Estimates, from a fitted model

# ML-estimated volume per atom [Å³]; ML-estimated shear modulus [GPa]; ML-estimated Young's modulus [GPa]; ML-estimated Debye temperature [K]
Ba4Zr3O10 15.71, 77, 191, 479
ZnNi5Ge3F24 11.78, 36.2, 86, 416
Gd2Ti3Si4 17.99, 73, 177, 438
N8H2O8Os3S2 14.35, 13.0, 33.1, 238
OPbSe2 22.7, 15.4, 39.5, 158
RuCoSi2N3F5 12.95, 35.7, 92, 394
La3Mg3SnSb3Pd3 23.8, 33.5, 89, 232
Nb2TiO6 11.34, 85, 224, 600
LiZnAsS4 21.7, 15.7, 40.0, 275
TiPt2 (space group Fd-3m, no. 227) 15.28, 89, 238, 301
K3Ni2F7 14.10, 33.1, 81, 424
Dy2Au5F21 (space group P-1, no. 2) 15.19, 12.0, 30.8, 172
Rb5Cr6TcO24 17.25, 9.6, 24.2, 225
Bi4Pb7Se7.54S5.46 27.5, 22.7, 56, 169
SrFe2As2H4O10 11.02, 33.0, 84, 409
Cl8S3N4 23.6, 4.59, 12.0, 160
PH6AuLi2Se2O2 13.70, 10.7, 27.3, 221
KSB5O11F 11.99, 23.0, 55, 443
SiAu3N 16.46, 26.3, 71, 157
FeNbO8Te2 13.58, 43.1, 103, 360
H2PbSiVO 13.74, 29.9, 75, 248
YSi2Ag2 18.28, 54, 142, 353
RbTm(SeO3)2 17.04, 17.6, 44.9, 247
Bi6W2O15 14.35, 42.3, 104, 274